Approximate values from a learned model for materials that may not exist (not simulated directly)

When V2TaC (space group C2/m) is calculated with ML-r2SCAN meta-GGA, the shear modulus is 102 GPa. When the HgKTeO3 (001) surface (space group C2/c) (from the bulk band edges) is calculated with ML-r²SCAN+rVV10, the ionization potential is 5.2 eV. When selenium at the bromine position in TcAg2Br6 (space group R-3) is calculated with ML-HSE06 hybrid DFT (remark: further charges may be stable), the transition level above valence band (0/-1) is 1.1 eV. We ran ML-r²SCAN+rVV10 on Cs5GeAs3 (space group Pnma) and found that its mean electron mass is 1.9 electron masses. When lanthanum at the actinium position in Zr2Ac2O7 (space group Fd-3m) is calculated with ML-r²SCAN with HSE06 band edges (remark: further charges may be stable), the transition level above valence band (+1/0) is 0.7 eV. We ran ML-r2SCAN meta-GGA on Ir2Cr3KSe6S2 (space group P2_1/c) and found that its electronic permittivity by r2SCAN is 11. We ran ML-r2SCAN meta-GGA on HfMnCu4Sb2 (space group P4/mmm) and found that its shear modulus is 29 GPa. We ran ML-r²SCAN+rVV10 with HSE06 band edges on the rhombohedral Ba3V2O8(0001)/trigonal SrMg2Sb2(0001) heterojunction and found that its valence offset (film less substrate) is -4.2 eV. We ran ML-r2SCAN meta-GGA on Al4Ni3SbPd8 (space group R-3m) and found that its shear modulus is 49 GPa. When Cd4HgTe5 (space group R3m) is calculated with ML-r2SCAN meta-GGA, the predicted band gap is 0.6 eV. When Tl3BS3 (space group P2_1/m) is calculated with ML-r2SCAN meta-GGA, the mean lattice thermal conductivity with one isotope of each element at 300 K by the Boltzmann equation in r2SCAN is 0.4 W/(m K). When AuNa3O2 (space group P4_2/mnm) is calculated with ML-r2SCAN meta-GGA, the electronic permittivity is 3.3. We ran ML-r²SCAN+rVV10 on the NbAgCs2Te4 (010) surface (space group Fddd) and found that its surface energy is 0.2 J/m². We ran ML-r2SCAN meta-GGA on Ti3YP (space group P4/mmm) and found that its shear modulus is 50 GPa. When N on O's site in BaGa2Ge2O8 (space group P21/c) (in the growth that favours it most) is calculated with ML-r²SCAN with HSE06 band edges (remark: further charges may be stable), the formation energy with Fermi level in mid gap is 2.9 eV. We ran ML-r2SCAN meta-GGA on Au4Ag (space group I4/m) and found that its energy of formation is 0.0 eV per atom. When the Sn2Pb2P3 (10-17) surface (space group R-3m) is calculated with ML-r²SCAN+rVV10, the work function is 4.3 eV. We ran ML-r2SCAN meta-GGA on Ag4GaAlYBSe8 (space group I4/m) and found that its mean linear thermal expansion at 300 K is 15 ppm/K. When the orthorhombic Ta3N5(110)/cubic ZnSe(100) heterojunction is calculated with ML-r²SCAN+rVV10 with HSE06 band edges, the valence offset (film less substrate) is -0.9 eV. When Sr4As3 (space group Pbam) is calculated with ML-r2SCAN meta-GGA, the hole mass is 0.9 m_e. When the Pb–Te antisite pair in PbSrTeO6 (space group P-6c2) (charge: 0) is calculated with ML-r2SCAN meta-GGA, the energy to exchange two nearby atoms is 2.4 eV. We ran ML-r²SCAN with HSE06's shift on amorphous La-Si-Al-O (cation ratio La:Si:Al = 76:14:10) (remark: a learned potential made the glass; this method failed a lab check) and found that its predicted Tauc gap is 5.3 eV. We ran ML-HSE06+SOC on the junction between In0.625Ga0.375As0.0625P0.9375 and ZnS0.3125Se0.5Te0.1875 (substrate: GaAs(001)) (remark: this method failed a lab check) and found that its electron barrier from the first layer into the second is 0.2 eV. When InSiTaO6 (space group P4_2nm) (temperature: 300) is calculated with ML-r2SCAN meta-GGA, the mean lattice thermal conductivity with one isotope of each element at 300 K by the Boltzmann equation in r2SCAN is 11 W/(m K). We ran ML-r2SCAN meta-GGA on the Cs4As2O5 (010) surface (space group Cm) and found that its ionization potential is 3.3 eV. We ran ML-r2SCAN meta-GGA on NiSc3C4 (space group Immm) and found that its predicted band gap is 0.0 eV. We ran ML-r²SCAN with hybrid band edges on the a-Al0.8Sm0.2O1.5/single-layer WS2 heterojunction (remark: a learned potential made the glass; this method failed a lab check; 4f levels left out) and found that its electron barrier is 2.2 eV. We ran ML-r²SCAN+rVV10 with HSE06 band edges on the ZrC(100)/single-layer GaTe junction (remark: this method failed a lab check) and found that its electron barrier is 0.5 eV. We ran ML-r²SCAN+rVV10 on amorphous Zn-W-Mg-Ga-O (cation ratio Zn:W:Mg:Ga = 67:23:6:4) (remark: a learned potential made the glass) and found that its density is 5.9 g/cm³. When amorphous Te36Ta34Y30 oxide is calculated with ML-r2SCAN meta-GGA (remark: a learned potential made the glass), the static dielectric constant is 18. When the Zn3Al9Na (001) surface (space group C2/m) is calculated with ML-RPBE, the adsorption energy of H by RPBE is 0.2 eV. When samarium oxide fluoride (space group P4/nmm) is calculated with ML-r2SCAN meta-GGA, the electronic permittivity is 3.4.